At the ML-r2SCAN with spin–orbit coupling level, Al8Ga4PbO19 (C2) shows an energy separation of the spin-split valence bands of 0.56 meV.
At the ML-r2SCAN with spin–orbit coupling level, C16H14PrO8 (C2/c) shows an energy separation of the spin-split valence bands of 0.00 meV.